Rough figures, taken from calculations and perturbed at random

According to approximate HSE06, Cl on O's site next to S on O's site in β-Ga2O3 has a neutral binding energy of 0.02 eV.
According to approximate HSE06, arsenic replacing a silicon atom paired with a fluorine atom at an interstitial site in 4H-SiC has a binding energy (positive if they attract) (Fermi level at mid-gap) of 0.4 eV.
At the approximate HSE06 level, the 1NN complex of an empty O lattice site with Sn substituting for Hf in monoclinic HfO2 shows a binding energy (positive if they attract) (between neutral defects) of 1.99 eV.
At the approximate HSE06 level, a complex of a S atom occupying an O site and a H atom at an interstitial site in α-quartz SiO2 shows a pair binding energy at total charge +1 of 0.27 eV.
According to approximate HSE06, the first-neighbour pair formed by substitutional F on the N site and the In_Ga substitutional defect in wurtzite GaN in P63mc has a binding energy (positive if they attract) (F_N(+2) + In_Ga(0) → F_N–In_Ga(+2)) of 0.07 eV.
According to approximate HSE06, a complex of germanium substituting for silicon and antimony at a silicon site in silicon has a binding energy associated with Ge_Si(0) + Sb_Si(+1) → Ge_Si–Sb_Si(+1) of 0.8 eV.